Neural-network predictions for possibly hypothetical materials (not calculations).

| Crystal | Method | Remark | E [GPa] |
|---|---|---|---|
| a-Ge-B-O (cation ratio Ge:B = 72:28) | ML-r2SCAN+rVV10 | a learned potential made the glass | 39.4 |
| amorphous Zn47Ga36Ti17 oxide | ML-r2SCAN+rVV10 | a learned potential made the glass | 99 |
| a-(Ga0.51In0.4Al0.09)2O3 | ML-r2SCAN+rVV10 | a learned potential made the glass | 114 |
| amorphous Zn69Ga19In12 oxide | ML-r2SCAN+rVV10 | a learned potential made the glass | 95 |
| amorphous indium-silicon-tellurium (26 at.% In, 28 at.% Si and 46 at.% Te) | ML-r2SCAN+rVV10 | a learned potential made the glass | 29.4 |
| nickel-zirconium-titanium-hafnium metallic glass (60 at.% Ni, 18 at.% Zr, 16 at.% Ti and 6 at.% Hf) | ML-r2SCAN meta-GGA | a learned potential made the glass; the modulus is about 15% above a fully relaxed glass's | 106 |
| a-Hf-Ba-Sc-O (cation ratio Hf:Ba:Sc = 62:22:16) | ML-r2SCAN+rVV10 | a learned potential made the glass | 102 |
| amorphous germanium-silicon-tellurium (24 at.% Ge, 19 at.% Si and 57 at.% Te) | ML-r2SCAN+rVV10 | a learned potential made the glass | 22.8 |
| amorphous As16Ge5Se79 | ML-r2SCAN+rVV10 | a learned potential made the glass | 12.9 |
| cobalt-aluminum-hafnium-boron metallic glass (74 at.% Co, 20 at.% Al, 3 at.% Hf and 3 at.% B) | ML-r2SCAN meta-GGA | a learned potential made the glass; the modulus is about 15% above a fully relaxed glass's | 152 |
| a-Hf-Zr-Al-Ta-O (cation ratio Hf:Zr:Al:Ta = 74:11:8:7) | ML-r2SCAN+rVV10 | a learned potential made the glass | 147 |
| iron-niobium-carbon metallic glass (75 at.% Fe, 12 at.% Nb and 13 at.% C) | ML-r2SCAN meta-GGA | a learned potential made the glass; the modulus is about 15% above a fully relaxed glass's | 153 |